Estimates, from a fitted model

# ML-estimated direct gap [electron volts]; ML-estimated Debye temperature θ_D [K]
MgDyCuSe3 = 2.1 242
Sr3SiTi2O9 = 3.7 550
LaAg2I5 = 2.7 111
Mg3SbP = 2.0 324
Fe0.54Rh1.46O3 = 1.1 445
Mg0.95Cu0.05S = 3.6 520
ScPb2AuO4 = 2.7 220
Ba0.61Sr0.39TiO3 = 3.7 451
Cd3Se2Cl2 = 3.2 172
K2Ba3Er5Ag3Se13 = 2.3 207
Ca3BCNBr2 = 3.4 302
KSbAs2Se6 = 1.6 155
Sr2LuNb2InO10 = 4.6 424
TmFe3O6 = 2.2 500
GeO3 = 4.9 364
K3Sc2Cl9 = 5.2 235